Surrogate-model predictions

[estimated r2SCAN+rVV10] cubic Ge(110) covered by anti-ThCr2Si2-type Gd2BiO2(001) (remark: this method failed a lab check: work of separation): work of separation per unit area = 2.33 J/m^2
[estimated r2SCAN+rVV10] P4/mmm Sr2Nb5O9(001) on P-4m2 AlInP2(100) [zincblende (110)] (remark: this method failed a lab check: work of separation): work of separation per unit area = 0.96 J/m^2